Ba4PtCuZn2 [P-6m2] / ML-r²SCAN+rVV10 / energy of formation -0.34 eV/atom
orthorhombic BaSiSeS2 [Pnma, no. 62] / ML-r²SCANh / energy of formation -1.51 eV/atom
rhombohedral Pd3Ca2Li [R-3m, no. 166] / ML-r2SCAN / energy of formation -0.64 eV/atom
monoclinic Mo4WCu5Sr10O30 [C2/m, no. 12] / ML-r²SCAN+U / energy of formation -2.42 eV/atom
orthorhombic Ga4Au2Sr [Pnma, no. 62] / ML-r2SCAN / energy of formation -0.45 eV/atom
tetragonal MoPr2O6 [I-42m, no. 121] / ML-HSE06 / energy of formation -2.94 eV/atom
tetragonal PtIr4O [P4/mmm, no. 123] / ML-r2SCAN / energy of formation 0.04 eV/atom
triclinic C26H30N8O6Se2 [P-1, no. 2] / ML-r²SCAN+rVV10 / energy of formation -0.16 eV/atom
tetragonal Cr4Si7 [P-4c2, no. 116] / ML-r2SCAN / energy of formation -0.18 eV/atom
monoclinic Zn2Pd8V [C2/m, no. 12] / ML-r2SCAN / energy of formation -0.32 eV/atom
Zr7TiN4 [Cmcm] / ML-r2SCAN / energy of formation -1.37 eV/atom
tetragonal Mn2Co2Ti11 [P4/mmm, no. 123] / ML-r2SCAN / energy of formation -0.07 eV/atom
Sr2CaMgH8 [P-1] / ML-r2SCAN / energy of formation -0.53 eV/atom
tetragonal GaMg2AgS4 [I-42m, no. 121] / ML-r2SCAN / energy of formation -1.15 eV/atom
triclinic Ge4H10 [P1, no. 1] / ML-r²SCAN+rVV10 / energy of formation 0.10 eV/atom
tetragonal Rh9Pt6Pd4Al12 [P4/mmm, no. 123] / ML-r2SCAN / energy of formation -0.94 eV/atom